Predictions of a model fitted to DFT for known or invented materials.

crystal	symmetry	case	method	remark	result
La2BaO4	C2/m	Cl_{O} center, at the allowed chemical potentials that minimize its formation energy	ML-r2SCAN+rVV10 with HSE06 band edges	further charges may be stable	formation energy for EF in the middle of the band gap 0.14 eV
RhF3	R-3c	S_{F} center, at the allowed chemical potentials that minimize its formation energy	ML-r2SCAN with HSE06 band edges	further charges may be stable	formation energy for EF in the middle of the band gap 1.30 eV
CuMg2WO6	P1	interstitial O, in the growth that favours it most	ML-r2SCAN with HSE06 band edges	further charges may be stable	formation energy for EF in the middle of the band gap 2.94 eV
BaV4O9	P321	interstitial V, in the growth that favours it most	ML-r2SCAN with HSE06 band edges	further charges may be stable	formation energy for EF in the middle of the band gap 1.30 eV
TiSr2O4	P2_1/c	Cu_{Sr} center, at the allowed chemical potentials that minimize its formation energy	ML-r2SCAN with HSE06 band edges	further charges may be stable	formation energy for EF in the middle of the band gap 1.33 eV
SnO2	Pbcn	N on O's site	an ML model of the study of a defect (r2SCAN+rVV10, against HSE06's band edges)	further charges may be stable	ΔEf of the defect at midgap under optimal growth conditions for its formation 2.64 eV
Al2O3	C2/m	Pt_{Al} center, at the allowed chemical potentials that minimize its formation energy	ML-r2SCAN with HSE06 band edges	further charges may be stable	formation energy for EF in the middle of the band gap 1.84 eV
TaYO4	C2/c	Cl_{i} center	an ML model of the study of a defect (r2SCAN, against HSE06's band edges)	further charges may be stable	ΔEf of the defect at midgap under optimal growth conditions for its formation 4.93 eV